Predictions of a model fitted to DFT for known or invented materials (not simulated directly).

crystal  space group  case  theory  remark  result
ZnAg2SiSe4  No. 14  -  ML-r2SCAN meta-GGA  -  electronic part of the relative permittivity (εel) 6.7
CdNi2O(10-17) slab  No. 166  -  ML-r2SCAN meta-GGA  -  surface formation energy 1.0 J/m2
Ti3HfO8  No. 129  -  ML-r2SCAN meta-GGA  -  CBM effective mass 1.3 m₀
KTbZnTe3  Cmcm  -  ML-r2SCAN+rVV10  -  mh 0.4 m₀
Ni(001) coating on Ru-terminated caesium chloride-type RuSi(111)  -  -  ML-r2SCAN+rVV10  this method failed a lab check  work of interfacial separation per unit area 4.1 J/m2
GaAuV  No. 129  -  ML-r2SCAN meta-GGA  -  intraband plasma frequency 4.0 eV
SnSrAs2  No. 14  native Sr interstitial (Sr(i))  ML-HSE06 hybrid DFT  further charges may be stable  E(+1/0) - E_VBM 1.0 eV
InYb2NaSb4  No. 7  -  ML-HSE06 hybrid DFT  -  estimated VBM–CBM gap 0.1 eV
Ba10NaCd7Mo8O48  P212121  -  ML-r2SCAN meta-GGA  without LO-TO splitting  highest-frequency Γ mode without LO–TO splitting 925 cm^-1
Ca9Ba3As2P4N2  No. 14  neutral As vacancy (VAs), As-rich  ML-r2SCAN meta-GGA  -  defect formation enthalpy ΔHf 4.1 eV
Ag2La6CN(102) slab  No. 14  -  ML-r2SCAN meta-GGA  -  work function 2.6 eV
K3ICl2  P-3m1  -  ML-r2SCAN+rVV10  -  mh 2.9 m₀
SnGe3Te4  R3m  interstitial H  an ML model of the study of a defect (r2SCAN+rVV10, against HSE06's band edges)  further charges may be stable  E_f(defect) at EF = (EV + EC)/2 for the most favorable chemical potentials 1.4 eV
Im-3m W(100) on P6_3mc MgTe(10-10)  -  -  ML-r2SCAN+rVV10  this method failed a lab check  interface separation energy 1.8 J/m2
YSbF8  No. 11  -  ML-r2SCAN meta-GGA  -  CBM effective mass 1.0 m₀
Sr2SeO5  Pmmn  -  ML-r2SCAN meta-GGA  -  mh 2.5 m₀